Estimated by a model fitted to DFT

According to ML-r²SCAN, N migration by the vacancy mechanism in SiC (P63mc) (4H, on Si's site, paired with a vacancy of Si, charge +2) has a migration barrier of 6.84 eV.